CaCe<sub>2</sub>N<sub>3</sub> in P6<sub>3</sub>/mmc
functional: ML-DFT-PBEsol
bulk modulus B: 131 GPa

LaBS<sub>3</sub>O<sub>12</sub> in C2/c
functional: ML-DFT-r2SCAN
bulk modulus B: 43.7 GPa

NbMo<sub>3</sub>B<sub>4</sub> in Amm2
functional: ML-DFT-r2SCAN
bulk modulus B: 311 GPa

Zr<sub>5</sub>Ga<sub>2</sub>C<sub>4</sub> in P-3m1
functional: ML-DFT-r2SCAN
bulk modulus B: 155 GPa

Dy<sub>2</sub>MgRh<sub>3</sub>Si<sub>4</sub> in P-4m2
functional: ML-DFT-r2SCAN
bulk modulus B: 139 GPa

Na2V(PO4)2 in Cmcm
functional: ML-r²SCAN+U
bulk modulus B: 68 GPa

KB9H8 in C2
functional: ML-DFT-r2SCAN
bulk modulus B: 10.6 GPa

Al2SbAs in I-42d
functional: ML-r²SCAN+rVV10
bulk modulus B: 67 GPa